Q: What does ML-r²SCAN give for rhombohedral Cr₂Ge₉C₉P₄ (space group R3m, #160)?
A: The heat of formation is 0.1 eV atom⁻¹.

Q: What does ML-r2SCAN+rVV10 give for Rb8PaO6 (space group R-3)?
A: The heat of formation is -1.9 eV atom⁻¹.